Estimated by a model fitted to DFT

1. SiC (P63mc), Cu in interstitial configuration with charge -1, 4H: estimated r2SCAN migration barrier 1.76 eV
2. monoclinic HfO2, As_Hf-Cr_i pair: ML-HSE06 (remark: shallow levels aren't counted) energy of the +2/+1 transition above the valence band top 2.61 eV
3. HfZrO4 (Pc), Mn(i) carrying total charge +2, ordered ferroelectric: surrogate r2SCAN migration barrier 2.43 eV
4. α-Al2O3 (R-3c), nearest-neighbor pair of a Mn atom occupying an Al site and a Ga atom occupying an Al site: ML-HSE06 binding energy for all-neutral constituents 0.04 eV
5. zinc-blende GaAs, C on the Ga sublattice and substitutional B on the Ga site side by side: ML-estimated HSE06 binding energy for B_Ga(0) + C_Ga(+1) → B_Ga–C_Ga(+1) -0.07 eV
6. wurtzite AlN (P63mc), Fe on Al's site next to interstitial H: ML-HSE06 (remark: shallow levels aren't counted) distance of the +1/0 level below the conduction band 3.62 eV
7. In2O3 (Ia-3), interstitial Ru atom with charge +3, bixbyite: surrogate HSE06 energy barrier for diffusion (excluding formation) 1.64 eV
8. diamond-cubic Ge, complex of an extra, interstitial Cr atom and an O interstitial: ML-HSE06 (remark: shallow levels aren't counted) +1/0 ionization level above the VBM 0.69 eV
9. wurtzite GaN (P63mc), W at a site normally held by Ga immediately neighbouring substitutional Sc on the Ga site: surrogate HSE06 energy released by the reaction Sc_Ga(0) + W_Ga(0) → Sc_Ga–W_Ga(0) 0.19 eV
10. diamond (C), O_i defect with In substituting for C as its nearest neighbour: ML-HSE06 complex binding energy with E_F at the valence band's top 2.77 eV